Formula & Space group & System & Method & Result \\
\hline
Zr4Fe6RuAl & P-3m1 & - & ML-DFT-r2SCAN & formation energy per atom -0.29 eV atom⁻¹ \\
cesium dysprosium yttrium telluride (Cs$_3$Dy$_2$YTe$_6$) & C2/m, No. 12 & interchange of one Dy atom and one Y atom, charge: 0 & ML-r²SCAN+rVV10 & antisite pair formation energy (nearby sites) -0.03 eV \\